# Approximate values from a learned model for materials that may not exist

Crystal & Symmetry & System & Theory & Ionization potential (IP) [eV] \\
\hline
FeMo3Se4 (100) & P-1, no. 2 & from the bulk band edges & ML-DFT (r2SCAN) & 5.1 \\
Mg2CdSeTe2 (110) & Cmc21, no. 36 & from the bulk band edges & ML-r²SCAN+rVV10 & 6.1 \\
HCdCl3 (100) & Pnma, no. 62 & from the bulk band edges & ML-r²SCAN+rVV10 & 8.0 \\
CsS2 (110) & I-42d, no. 122 & from the bulk band edges & ML-DFT (r2SCAN) & 4.3 \\